Rough figures, taken from calculations and perturbed at random

4H-SiC, Cl on C's site next to interstitial N | approximate HSE06 (remark: N_i can rearrange into a lower defect) | E_B (neutral) 3.31 eV
monoclinic HfO2 (P21/c), Sn occupying one Hf site paired with La occupying one Hf site at nearest-neighbour distance | approximate HSE06 | pair binding energy for a Fermi level at mid-gap 0.14 eV
monoclinic ZrO2, C at a site normally held by O as a nearest neighbour of La substituting for Zr | approximate HSE06 | fixed-charge binding energy (q = -3) -1.03 eV
α-Al2O3, 1NN complex of H at an interstitial site with Y substituting for Al | approximate HSE06 | binding energy of the neutral pair 0.95 eV
beta-Ga2O3 (C2/m), Mg-on-Ga substitution as a nearest neighbour of a single Cl atom replacing O | approximate HSE06 | energy released by the reaction Cl_O(+1) + Mg_Ga(0) → Cl_O–Mg_Ga(+1) 0.26 eV
silicon, Ni at an interstitial site in the first coordination shell of Se at a site normally held by Si | approximate HSE06 | binding energy (positive if they attract) (Se_Si(0) + Ni_i(0) → Se_Si–Ni_i(0)) 0.2 eV
hexagonal BN, complex of C substituting for B and N in place of one B atom | approximate HSE06 | binding energy (positive if they attract) (C_B(+1) + N_B(0) → C_B–N_B(+1)) -0.22 eV
wurtzite GaN (P63mc), one Sn atom in place of a host Ga atom adjacent to one Cd atom in place of a host Ga atom | approximate HSE06 | binding energy (positive if they attract) (between neutral defects) 3.5 eV
alpha-quartz SiO2 (P3221), one Na atom in an interstitial position paired with a single Ga atom replacing Si at nearest-neighbour distance | approximate HSE06 | binding energy (positive if they attract) (Ga_Si(0) + Na_i(+1) → Ga_Si–Na_i(+1)) 0.73 eV
InGaZnO4 (P2/m), Ga monovacancy in the first coordination shell of the Sn_In substitutional defect, an ordered alloy | approximate HSE06 (remark: the host may rearrange around Sn_In–v_Ga(+1); the host may rearrange around v_Ga(0); v_Ga can rearrange into a lower defect) | binding energy of the complex formed via Sn_In(+1) + v_Ga(0) → Sn_In–v_Ga(+1) 0.03 eV
rhombohedral LaAlO3, Mg_Al-Mg_Al complex | approximate HSE06 | binding energy for Mg_Al(-1) + Mg_Al(-1) → Mg_Al–Mg_Al(-2) -0.15 eV
wurtzite BeO (P63mc), nearest-neighbor pair of a missing Be atom and Li on the Be site | approximate HSE06 (remark: Li_Be–v_Be can rearrange into a lower defect) | fixed-charge binding energy for Li_Be(-1) + v_Be(+1) → Li_Be–v_Be(0) 0.87 eV
wurtzite AlN (P63mc), oxygen substituting for nitrogen paired with oxygen at a nitrogen site | approximate HSE06 | stabilization energy of the pair in O_N(-1) + O_N(+1) → O_N–O_N(0) 1.54 eV
β-Si3N4, complex of a missing N atom and a H atom at an interstitial site | approximate HSE06 | binding energy of the complex formed via v_N(-1) + H_i(-1) → v_N–H_i(-2) 0.99 eV
bixbyite In2O3, Sn on the In sublattice directly beside Mo occupying one In site | approximate HSE06 | stabilization energy of the pair in Mo_In(+2) + Sn_In(+1) → Mo_In–Sn_In(+3) -0.47 eV
zircon, ZrSiO4, vacant Si site and a single H interstitial on neighbouring sites | approximate HSE06 (remark: the host may rearrange around v_Si–H_i(0); the host may rearrange around v_Si(-1); v_Si can rearrange into a lower defect) | binding energy of the complex formed via v_Si(-1) + H_i(+1) → v_Si–H_i(0) 2.61 eV